Surrogate-model predictions

Calculations on C on N's site next to Cl on N's site in wurtzite AlN with ML-predicted HSE06 yield an energy gain upon C_N(-1) + Cl_N(+2) → C_N–Cl_N(+1) of 1.23 eV.
Calculations on Al on Ga's site next to interstitial Co in beta-Ga2O3 with ML-HSE06 yield a binding energy (attraction positive) for Al_Ga(0) + Co_i(+2) → Al_Ga–Co_i(+2) of -0.04 eV.
Calculations on the B_Si-Lu_Hf complex in zircon-type HfSiO4 with estimated HSE06 yield a Fermi-level-dependent binding energy at mid-gap of -0.29 eV.
Calculations on the first-neighbour pair formed by the Ta-on-Hf substitution and substitutional Fe on the Hf site in monoclinic HfO2 (P21/c) with surrogate HSE06 yield a binding energy for Fe_Hf(+1) + Ta_Hf(+1) → Fe_Hf–Ta_Hf(+2) of -0.18 eV.
With estimated HSE06, we obtain for the nearest-neighbour configuration of a single O interstitial and the Sn_Si substitutional defect in 4H-SiC (P63mc) a defect-pair binding energy for Sn_Si(0) + O_i(0) → Sn_Si–O_i(0) of -0.11 eV.
With ML-estimated HSE06, we obtain for fluorine at an arsenic site paired with the arsenic vacancy in zinc-blende GaAs (F-43m) a binding energy of the neutral pair of 1.31 eV.
Calculations on a complex of a Li_i interstitial and interstitial Te in zinc-blende CdTe with ML-HSE06 yield a binding energy with the Fermi level at the conduction band's bottom of 0.25 eV.
Calculations on B on Hf's site next to Si on Zr's site in HfZrO4 (Pc) (an ordered alloy) with estimated HSE06 yield a charge-conserving binding energy for B_Hf(0) + Si_Zr(+1) → B_Hf–Si_Zr(+1) of 0.91 eV.
Calculations on the nearest-neighbour pair of a single Hf atom replacing Zn and Ti at a site normally held by Zn in InGaZnO4 (P2/m) (an ordered alloy) with surrogate HSE06 yield a pair binding energy (Hf_Zn(+2) + Ti_Zn(+2) + 2 e⁻ → Hf_Zn–Ti_Zn(+2)) of -0.71 eV.
Calculations on the La_Zr-Zn_Zr pair in monoclinic ZrO2 (P21/c) with estimated HSE06 yield a charge-neutral pair binding energy of 1.44 eV.
Calculations on P at an O site next to interstitial H in alpha-Al2O3 (R-3c) with surrogate HSE06 yield a complex binding energy, P_O(+5) + H_i(+1) → P_O–H_i(+6) of -1.29 eV.
Calculations on a complex of sulfur substituting for oxygen and a F_i interstitial in low quartz (SiO2) with ML-estimated HSE06 yield a stabilization energy of the pair in S_O(+1) + F_i(0) → S_O–F_i(+1) of 3.21 eV.
Calculations on the V_O defect immediately neighbouring Be at a site normally held by Mg in rock-salt MgO with ML-HSE06 yield a binding energy for Be_Mg(0) + v_O(0) → Be_Mg–v_O(0) of 0.21 eV.
With surrogate HSE06, we obtain for B on Si's site next to interstitial Be in zinc-blende SiGe (an ordered alloy) a binding energy in the neutral charge state of 0.91 eV.
With surrogate HSE06, we obtain for N substituting for Te next to interstitial K in zinc-blende ZnTe a charge-neutral pair binding energy of 2.77 eV.
With ML-HSE06, we obtain for Cd on Ga's site next to Ti on Ga's site in wurtzite GaN a binding energy of the pair in charge state 0 of 0.66 eV.
With estimated HSE06, we obtain for the nearest-neighbour configuration of Fe on the In sublattice and Mg occupying one In site in bixbyite In2O3 a binding energy with pair and constituents neutral of 0.44 eV.
Calculations on substitutional Mg on the C sublattice next to a F_i interstitial in diamond (C) with surrogate HSE06 yield a binding energy (attraction positive) for Mg_C(-2) + F_i(-1) → Mg_C–F_i(-3) of -1.09 eV.
With ML-HSE06, we obtain for I at a N site paired with Na in place of one Si atom in beta-Si3N4 (P63/m) a binding energy for all-neutral constituents of 7.76 eV.
With ML-predicted HSE06, we obtain for the As_Ge-Cu_i complex in Ge-I a defect-pair binding energy for As_Ge(+1) + Cu_i(+1) + 2 e⁻ → As_Ge–Cu_i(0) of 0.1 eV.
With ML-predicted HSE06, we obtain for the As_O-F_i pair in litharge-type SnO a complex binding energy for total charge -2 of 0.03 eV.
Calculations on Zr in place of one Zn atom beside Cl on the O site in wurtzite ZnO with surrogate HSE06 yield a binding energy when E_F lies at the valence band's top of -1.27 eV.
With estimated HSE06, we obtain for the Hf_W-O_i complex in bulk 2H-WS2 a neutral-state association energy of 0.73 eV.
Calculations on a complex of a Be atom occupying a Ce site and interstitial Cl in ceria (CeO2) (Fm-3m) with surrogate HSE06 yield an association energy for Be_Ce(-2) + Cl_i(+1) → Be_Ce–Cl_i(-1) of 1.74 eV.
With ML-HSE06, we obtain for the nearest-neighbour pair of Cu at an interstitial site and a vacant S site in bulk 2H-MoS2 a binding energy, neutral complex from neutral partners of 1.84 eV.
With ML-predicted HSE06, we obtain for a hafnium atom occupying a tin site next to a missing tin atom in rutile SnO2 (P42/mnm) a neutral-state association energy of 1.06 eV.
Calculations on the B-on-Si substitution in the first coordination shell of a single O atom replacing Si in silicon with estimated HSE06 yield a binding energy (positive if they attract) (B_Si(-1) + O_Si(+2) → B_Si–O_Si(+1)) of 1.22 eV.
Calculations on Ga at a site normally held by B directly beside substitutional Mg on the B site in h-BN (P63/mmc) with estimated HSE06 yield a binding energy of the complex formed via Ga_B(0) + Mg_B(+1) → Ga_B–Mg_B(+1) of 0.81 eV.
Calculations on a complex of the Mn-on-Sc substitution and the Mg-on-Sc substitution at nearest-neighbour separation in bixbyite Sc2O3 with ML-HSE06 yield a binding energy of the +2 complex of 0.26 eV.
With surrogate HSE06, we obtain for the 1NN complex of Hf occupying one Ge site with Be at a site normally held by Ge in rutile GeO2 a charge-conserving binding energy for Be_Ge(0) + Hf_Ge(0) → Be_Ge–Hf_Ge(0) of 0.45 eV.
Calculations on the F_i-Ni_i pair in zinc-blende ZnS (F-43m) with estimated HSE06 yield an energy lowering upon pairing, F_i(-1) + Ni_i(+1) → F_i–Ni_i(0) of 0.76 eV.
Calculations on the Hf_In-Re_In complex in zinc-blende InP (F-43m) with estimated HSE06 yield a binding energy (positive if they attract) (Fermi level at the conduction band's bottom) of 0.09 eV.